Approximate values: calculated results with some random noise added.

The predicted transition level above valence band (0/-2) for hydrogen at an interstitial site neighboring a fluorine-for-oxygen substitution in sinoite (disilicon dinitride oxide) (remark: the host may rearrange around F_O–H_i(0)), using approximate r²SCAN, is about 5.0 eV.
For a missing oxygen atom neighboring a silicon-for-yttrium substitution in cubic yttrium sesquioxide (No. 206), approximate r²SCAN gives the transition level above valence band (-1/-3) as 4.3 eV.
If you need the transition level above valence band (+1/0) for an oxygen-for-carbon substitution neighboring a gallium-for-silicon substitution in 4H-carborundum (No. 186), approximate r²SCAN gives 2.75 eV.
The table lists the approximate PBE0 transition level above valence band (+1/0) for a boron-for-aluminum substitution in wurtzite aluminium nitride as about 1.16 eV.
Entry for a missing scandium atom neighboring a zirconium-for-scandium substitution in cubic scandium sesquioxide (No. 206) (remark: at or just beyond a band edge in HSE06): approximate PBE0 transition level above valence band (-2/-4) = about 6.05 eV.
For P on Si's site next to a vacancy of Hf in HfSiO4 (I41/amd) (remark: P_Si–v_Hf can rearrange into a lower defect), the transition level above valence band (-1/-3) expected from approximate r²SCAN is 0.5 eV.
Checked the approximate PBE0 transition level above valence band (0/-1) for Be on B's site next to Mg on B's site in BN (F-43m) and got about 0.74 eV.
